Estimated by a model fitted to DFT

## magnesium oxide, V_Mg-mediated Nb_Mg diffusion, doubly negative
ML-predicted HSE06 results
migration barrier: 2.81 eV

## silicon, V_Si-mediated Ag_Si diffusion, net charge 0
surrogate r2SCAN results
migration barrier: 1.34 eV

## zinc-blende silicon carbide, Mg–B complex (Mg_C–B_Si)
ML-estimated HSE06 results
binding energy (isolated defects minus complex) for (B_Si-Mg_C)^0 formed from B_Si^- + Mg_C^+: 2.51 eV

## GeO2 (P3121), N migration by the interstitial mechanism, α-quartz, charge +1
ML-predicted HSE06 results
migration barrier: 1.61 eV

## bulk 2H-tungsten disulfide, migration of the vanadium interstitial, triply positive
ML-estimated r2SCAN results
migration barrier: 1.42 eV

## zinc-blende boron nitride, migration of the Ge interstitial, doubly negative
estimated HSE06 results
migration barrier: 2.4 eV

## hexagonal La2O3 (P-3m1), Ga on La's site next to Si on O's site
estimated HSE06 results
binding energy (isolated defects minus complex) for (Ga_La-Si_O)^2- formed from Ga_La^0 + Si_O^2-: 1.69 eV

## tetragonal zirconia, migration of the Zn interstitial, doubly positive
ML-predicted r2SCAN results
migration barrier: 1.74 eV

## θ-alumina, V_O-mediated Br_O diffusion, triply positive
surrogate r2SCAN results
migration barrier: 2.33 eV

## IGZO (P2/m), Si–Lu complex (Si_In–Lu_Zn), compositionally ordered alloy
ML-HSE06 results
binding energy (isolated defects minus complex) for (Lu_Zn-Si_In)^2+ formed from Lu_Zn^+ + Si_In^+: -0.06 eV

## CuAu-I ordered InGaAs2 (P-4m2), C on As's site next to Ge on In's site, an ordered alloy
estimated HSE06 results
binding energy (isolated defects minus complex) for EF at the VBM: 0.26 eV

## β-Ga2O3 (C2/m), vacancy of Ga next to interstitial O
estimated HSE06 results
remark: shallow levels aren't counted
(0/-) charge transition level above the VBM: 1.78 eV

## m-hafnium oxide, In–C complex (In_Hf–C_Hf)
ML-predicted HSE06 results
remark: shallow levels aren't counted
(2+/+) charge transition level above the VBM: 0.5 eV

## 2H-MoS2 (P63/mmc), As on Mo's site next to B on Mo's site
ML-HSE06 results
binding energy (isolated defects minus complex) for (As_Mo-B_Mo)^2- formed from As_Mo^- + B_Mo^-: 0.15 eV

## bixbyite scandium oxide, migration of the Fe interstitial, triply positive
ML-predicted HSE06 results
migration barrier: 1.68 eV

## rhombohedral LaAlO3 (R-3c), Y on Al's site next to Y on Al's site
estimated HSE06 results
binding energy (isolated defects minus complex) for (Y_Al-Y_Al)^2+ formed from Y_Al^+ + Y_Al^+: 0.06 eV

## bixbyite indium oxide (Ia-3), Fe–Hf complex (Fe_i–Hf_In)
surrogate HSE06 results
binding energy (isolated defects minus complex) for (Hf_In-Fe_i)^2+ formed from Hf_In^+ + Fe_i^+: -0.42 eV

## zinc-blende boron arsenide, Na–K complex (Na_i–K_i)
ML-HSE06 results
remark: shallow levels aren't counted
(2+/0) charge transition level above the VBM: 1.65 eV

## HZO (Pc), Fe–Na complex (Fe_i–Na_Hf), compositionally ordered alloy
ML-predicted HSE06 results
remark: shallow levels aren't counted
(3+/+) charge transition level below the CBM: 4.84 eV

## rutile tin dioxide, Ca–As complex (Ca_Sn–As_O)
ML-HSE06 results
binding energy (isolated defects minus complex) for (As_O-Ca_Sn)^2- formed from As_O^0 + Ca_Sn^2-: 0.38 eV

## β-silicon nitride, Zn–Mg complex (Zn_Si–Mg_Si)
ML-HSE06 results
remark: shallow levels aren't counted
(0/-) charge transition level above the VBM: 0.82 eV

## diamond-cubic Ge (Fd-3m), Bi on Ge's site next to interstitial Be
ML-predicted HSE06 results
binding energy (isolated defects minus complex) for (Bi_Ge-Be_i)^+ formed from Bi_Ge^+ + Be_i^0: 0.44 eV

## gallium nitride, K–Be complex (K_i–Be_i)
estimated HSE06 results
remark: shallow levels aren't counted
(3+/+) charge transition level above the VBM: 2.89 eV

## gallium arsenide, V_As-mediated Cl_As diffusion, triply positive
surrogate r2SCAN results
migration barrier: 2.36 eV